Compound  Symmetry  Method  Longitudinal sound velocity [km s⁻¹]
In2GaPt2  Pbcm  ML-r²SCAN  3.83